# A fitted model's guesses for known or invented materials

## KTl2F7 (space group No. 65)
ML-r2SCAN results
predicted E_gap: 2.6 eV